compound, functional, remark, result
Ca0.5Ba0.5TiO3/LaInO3 on a (001) LaInO3 substrate, an ML model of a dielectric-dependent hybrid + SOC, this method failed a lab check, Ec(LaInO3) - Ec(Ba0.5Ca0.5TiO3) 1.5 eV
Zn in Pt at 400 K, ML-r²SCAN, -, Gibbs energy of GB segregation 0.0 eV